Estimated by a model fitted to DFT

With ML-estimated HSE06, we obtain for Nb on Zn's site next to P on Zn's site in wurtzite ZnO (space group P63mc) (remark: shallow levels aren't counted) a (3+/5+) transition level above the valence band of 1.05 eV.
Calculations on La on Ga's site next to O on Ga's site in β-Ga2O3 (space group C2/m) with ML-HSE06 (remark: shallow levels aren't counted) yield a (1+/2+) double donor level above the valence band of 0.91 eV.